Estimates from a network trained on simulations for real and hypothetical materials (not simulated directly)

Compound & Space group & Method & Density [g/cm³] \\
\hline
C8H20Cl2N2O3Pt & P-1 & ML-r2SCAN+rVV10 & 2.32 \\